Approximate values: calculated results with some random noise added.

[approximate DFT (r2SCAN)] The valence band offset (GaAs less Ge) for the GaAs/Ge(001) interface is -0.86 eV.
Result for the interface of Ge on Si0.25Ge0.75(001) (remark: the alloy is an ordered stand-in), approximate DFT (r2SCAN) level, valence band offset (Ge less Si0.25Ge0.75): about 0.3 eV.
The short answer is that the approximate hybrid DFT (HSE06) valence band offset (In0.5Al0.5P less In0.5Ga0.5P) for the interface of In0.5Al0.5P on In0.5Ga0.5P(001) is -0.16 eV.
The entry for the Al0.5Ga0.5As-on-GaAs(001) heterointerface records the approximate hybrid DFT (HSE06) valence band offset (Al0.5Ga0.5As less GaAs) as -0.33 eV.
Within approximate hybrid DFT (HSE06), the valence band offset (In0.25Ga0.75N less GaN) for the In0.25Ga0.75N-on-GaN(0001) heterointerface comes to 0.14 eV.
The approximate DFT (r2SCAN) functional places the valence band offset (Si0.5Ge0.5 less Si) for the interface of Si0.5Ge0.5 on Si(111) (remark: the alloy is an ordered stand-in) at about 0.26 eV.
For reference, the approximate hybrid DFT (HSE06) valence band offset (GaAs less Ge) for the GaAs/Ge(110) interface is -0.59 eV.
